Output of a DFT surrogate (not calculations):

[ML-r²SCAN+rVV10 with HSE06 band edges] SiO₂ (10-10) (P3₂21)/MoTe₂ (0001) (P6₃/mmc) interface: VBO (SiO₂ − MoTe₂) = -4.14 eV
[ML-r²SCAN+rVV10 with HSE06 band edges] TeO₂ (110) (P4₁2₁2)/LaAlO₃ (110) (Pm-3m) interface: VBO (TeO₂ − LaAlO₃) = 0.35 eV
[ML-r²SCAN+rVV10 with HSE06 band edges] Ta₂O₅ (100) (C2/c)/RuTe₂ (100) (Pa-3) interface: VBO (Ta₂O₅ − RuTe₂) = -2.73 eV
[ML-r²SCAN+rVV10 with HSE06 band edges] SrMoO₄ (001) (I4₁/a)/BaSnO₃ (100) (Pm-3m) interface, coincidence cell 2: VBO (SrMoO₄ − BaSnO₃) = -1.56 eV
[ML-r²SCAN+rVV10 with HSE06 band edges] ZnTe (110) (F-43m)/Ge (111) (Fd-3m) interface: VBO (ZnTe − Ge) = -0.96 eV
[ML-r²SCAN+rVV10 with HSE06 band edges] LiCl (100) (Fm-3m)/AlP (110) (F-43m) interface, coincidence cell 2: VBO (LiCl − AlP) = -3.11 eV
[ML-r²SCAN+rVV10 with HSE06 band edges] Ba₄Sb₂O (001) (I4/mmm)/CaMg₂Sb₂ (0001) (P-3m1) interface: VBO (Ba₄Sb₂O − CaMg₂Sb₂) = -0.19 eV
[ML-r²SCAN+rVV10 with HSE06 band edges] Ia-3 Sc2O3(100) on F-43m GaAs(110): VBO (Sc₂O₃ − GaAs) = -3.16 eV